Predictions of a model fitted to DFT for known or invented materials:

We ran ML-r2SCAN meta-GGA on the In3Al/a-HfSiO4 interface (remark: a learned potential made the glass; this method failed a lab check) and found that its metal gate effective work function is 4.1 eV. We ran ML-r2SCAN meta-GGA on the crystalline Mo3Os/a-HfO2 interface, interfacial oxygen 4.5 nm⁻² (remark: a learned potential made the glass; this method failed a lab check) and found that its metal gate effective work function is 4.5 eV. When crystalline Ti3HfC4 on amorphous Al2O3 is calculated with ML-r2SCAN meta-GGA (remark: a learned potential made the glass; this method failed a lab check), the metal gate effective work function is 4.7 eV. When crystalline Re on amorphous SiO2 is calculated with ML-r2SCAN meta-GGA (remark: a learned potential made the glass; this method failed a lab check), the metal gate effective work function is 4.5 eV. When the crystalline Al3Ta/a-HfO2 interface is calculated with ML-r2SCAN meta-GGA (remark: a learned potential made the glass; this method failed a lab check), the metal gate effective work function is 3.6 eV. When the Lu3Mo/a-HfO2 interface, interfacial oxygen 4.5 nm⁻² is calculated with ML-r2SCAN meta-GGA (remark: a learned potential made the glass; this method failed a lab check), the metal gate effective work function is 3.3 eV. We ran ML-r2SCAN meta-GGA on the crystalline NbC/a-SiO2 interface (remark: a learned potential made the glass; this method failed a lab check) and found that its metal gate effective work function is 4.1 eV. We ran ML-r2SCAN meta-GGA on the largely disordered Al3Pt/a-ZrO2 interface (remark: a learned potential made the glass; this method failed a lab check) and found that its metal gate effective work function is 3.6 eV.